| Compound | Functional | Remark | Threshold shift [V] |
|---|---|---|---|
| amorphous SiO<sub>2</sub>/HfO<sub>2</sub> with a mixed-oxide dipole layer (75% Be, 25% Lu) | ML-DFT-r2SCAN | a learned potential made the glass; this method failed a lab check; the HfO2 is largely crystalline | -0.034 |
| amorphous SiO<sub>2</sub>/HfO<sub>2</sub> with a mixed-oxide dipole layer (50% Rb, 50% Y) | ML-DFT-r2SCAN | a learned potential made the glass; this method failed a lab check; the HfO2 is largely crystalline | -1.264 |
| amorphous SiO2/HfO2 with an oxide layer of 50% B and 50% La, at 3.6×10¹⁴ cations/cm² | ML-DFT-r2SCAN | a learned potential made the glass; this method failed a lab check; the HfO2 is largely crystalline | -0.466 |
| amorphous SiO<sub>2</sub>/HfO<sub>2</sub> with a mixed-oxide dipole layer (75% Ti, 25% Al) | ML-DFT-r2SCAN | a learned potential made the glass; this method failed a lab check; the HfO2 is largely crystalline | 0.006 |